Machine-learning estimates, not calculations

- cubic MgRh2O4(100)/zinc-blende ZnTe(100) stack: ML-predicted r²SCAN+rVV10 interfacial work of separation 2.35 J/m2
- P-3m1 Rb2PtC2(10-10) on Fm-3m SrTe(100): ML-predicted r²SCAN+rVV10 interfacial work of separation 0.19 J/m2
- hexagonal TaSi2(10-10)/B2 TbMg(110) stack: ML-predicted r²SCAN+rVV10 interfacial work of separation 2.77 J/m2
- cubic PtAl(110)/cubic Mg2Sn(110) stack: ML-predicted r²SCAN+rVV10 (remark: this method failed a lab check: work of separation) interfacial work of separation 2.43 J/m2
- cubic V3Sb(110)/cubic SrTiO3(110) stack: ML-predicted r²SCAN+rVV10 (remark: this method failed a lab check: work of separation) interfacial work of separation 2.64 J/m2
- hexagonal Mn5Ge3(10-10)/orthorhombic BeSiN2(010) stack: ML-predicted r²SCAN+rVV10 (remark: this method failed a lab check: work of separation) interfacial work of separation 1.83 J/m2
- orthorhombic BaAg2(011)/monoclinic HgCdO2(11-1) stack: ML-predicted r²SCAN+rVV10 (remark: this method failed a lab check: work of separation) interfacial work of separation 1.2 J/m2
- P63/mmc Hf(10-10) on Cmcm TaB(010): ML-predicted r²SCAN+rVV10 interfacial work of separation 5.28 J/m2
- antifluorite Ir2P(111)/rhombohedral B6P(0001) stack: ML-predicted r²SCAN+rVV10 (remark: this method failed a lab check: work of separation) interfacial work of separation 3.73 J/m2
- hexagonal NiAs(10-11)/double perovskite Ca3WO6(001) stack: ML-predicted r²SCAN+rVV10 (remark: this method failed a lab check: work of separation) interfacial work of separation 1.34 J/m2
- α-Th(111)/hexagonal AuSn(0001) stack: ML-predicted r²SCAN+rVV10 interfacial work of separation 2.99 J/m2
- P6/mmm ZrB2(11-20) on Pnma BaI2(001): ML-predicted r²SCAN+rVV10 (remark: this method failed a lab check: work of separation) interfacial work of separation 0.77 J/m2
- R-3m Bi4Se3(0001) on I4/mmm K2HgO2(001): ML-predicted r²SCAN+rVV10 (remark: this method failed a lab check: work of separation) interfacial work of separation 0.28 J/m2
- orthorhombic CaZrO3(010)/rhombohedral BaTiO3(11-20) stack: ML-predicted r²SCAN+rVV10 interfacial work of separation 1.41 J/m2
- rhombohedral PtTe(0001)/face-centered cubic Ni(111) stack: ML-predicted r²SCAN+rVV10 interfacial work of separation 2.06 J/m2
- α-MoGe2(001)/orthorhombic Ag3Sn(100) stack: ML-predicted r²SCAN+rVV10 interfacial work of separation 2.2 J/m2
- P63/mmc Ti2AlC(0001) on P63/mcm Zr5Si3(0001): ML-predicted r²SCAN+rVV10 interfacial work of separation 4.07 J/m2
- Nb(110)/Ca-terminated CaZrO3(010): ML-predicted r²SCAN+rVV10 (remark: this method failed a lab check: a work of adhesion's change between two substrates) interfacial work of separation 1.44 J/m2
- TiO2(101) (P4_2/mnm)/SnSe(100) (Pnma) stack: ML-predicted r²SCAN+rVV10 interfacial work of separation 0.41 J/m2
- orthorhombic CaBr2(100)/orthorhombic SnS(100) stack: ML-predicted r²SCAN+rVV10 interfacial work of separation 0.2 J/m2
- cubic Si(111)/orthorhombic YCuS2(001) stack: ML-predicted r²SCAN+rVV10 interfacial work of separation 1.25 J/m2
- Pu2C3-type Y2C3(110)/L21 Co2MnSn(110) stack: ML-predicted r²SCAN+rVV10 interfacial work of separation 2.54 J/m2
- Sb(0001)/Ta2O5(110): ML-predicted r²SCAN+rVV10 (remark: this method failed a lab check: a work of adhesion's change between two substrates) interfacial work of separation 0.38 J/m2
- cubic LaH2(110)/cubic CdTe(110) stack: ML-predicted r²SCAN+rVV10 (remark: this method failed a lab check: work of separation) interfacial work of separation 0.98 J/m2
- tetragonal Zr2Si(001)/cubic YN(100) stack: ML-predicted r²SCAN+rVV10 (remark: this method failed a lab check: work of separation) interfacial work of separation 2.42 J/m2
- Rh(111)/BaO-terminated BaSnO3(001): ML-predicted r²SCAN+rVV10 (remark: this method failed a lab check: a work of adhesion's change between two substrates) interfacial work of separation 0.93 J/m2
- orthorhombic PdS2(001)/rhombohedral NaErS2(10-14) stack: ML-predicted r²SCAN+rVV10 interfacial work of separation 0.48 J/m2
- α-Ti3AlC2(0001)/cubic NdSe(100) stack: ML-predicted r²SCAN+rVV10 interfacial work of separation 2.09 J/m2
- hexagonal MoSe2(0001)/rhombohedral ScCl3(0001) stack: ML-predicted r²SCAN+rVV10 interfacial work of separation 0.25 J/m2
- Li(110)/bixbyite-type In2O3(110): ML-predicted r²SCAN+rVV10 (remark: this method failed a lab check: a work of adhesion's change between two substrates) interfacial work of separation 2.66 J/m2
- P21/m ZrTe3(001) on Cmc21 SrBi2Ta2O9(100): ML-predicted r²SCAN+rVV10 (remark: this method failed a lab check: work of separation) interfacial work of separation 0.3 J/m2
- hexagonal TaSi2(10-10)/scheelite-type CaZnF4(101) stack: ML-predicted r²SCAN+rVV10 (remark: this method failed a lab check: work of separation) interfacial work of separation 1.68 J/m2